Estimates, from a fitted model

# ML-estimated ΔH_f [eV/atom]; ML-estimated modulus of rigidity [GPa]; ML-estimated Young modulus [GPa]; ML-estimated thermal conductivity λ [W/(m K)]; ML-estimated Vickers hardness [GPa]
Sr3Se, -1.11, 11.3, 28.0, 6.2, 0.74
Te0.32Bi2Se2.68, -0.28, 20.5, 51, 0.89, 1.19
Nb2GeMn3, -0.33, 102, 256, 6.8, 11.4
CuPS2, -0.29, 29.4, 74, 2.02, 3.11
Ag3KS2, -0.50, 14.4, 37.3, 0.470, 0.52
BiMg2, -0.27, 18.3, 46.2, 3.10, 1.37
BSi3, 0.05, 82, 198, 42.2, 12.0
Cs3LiMo2O8, -2.25, 11.6, 29.5, 1.28, 1.96
GeMnO4, -1.85, 97, 237, 11.3, 13.8
FS2, -0.66, 6.2, 16.1, 2.44, 1.03
Br12Fe2Sn3, -0.78, 7.2, 18.5, 0.55, 0.78
Pna21 Na4Nb6O17, -2.75, 53, 140, 1.81, 6.2
P21/m Sn3SBrCl3, -0.91, 11.9, 28.6, 0.55, 0.54
Cl6K2NaSc, -2.35, 11.7, 29.7, 1.32, 0.92
LiH2ClS, -0.92, 8.5, 21.2, 1.60, 0.71
F7Sr3Tl, -3.70, 28.0, 72, 1.45, 1.87
barium hexafluorophosphate, -3.15, 10.3, 24.8, 1.32, 1.42
I41/a RePH4O4, -1.30, 14.1, 35.4, 2.21, 2.46
Pt0.99Sb0.01, 0.01, 60, 156, 54, 0.65
Pt2.45Mo0.55, -0.19, 98, 268, 21.4, 2.61
C3Ga4, 0.16, 91, 219, 10.3, 9.2
Cu3NaO2, -0.85, 16.3, 41.7, 1.82, 2.46
K3Rb2BeF7, -3.15, 14.1, 35.9, 1.01, 1.00
Ni8.74Ti4.26, -0.37, 81, 222, 15.6, 6.7